crystal, theory, remark, result
YbHg(100) [Pm-3m]/GdSb(100) [Fm-3m], ML-r2SCAN+rVV10, this method failed a lab check, ideal work of separation (W_sep) 1.49 J m⁻²
monolayer TiS3/TaN(110) interface, ML-r2SCAN+rVV10, -, work of adhesion W_adh for rigid separation 4.88 J m⁻²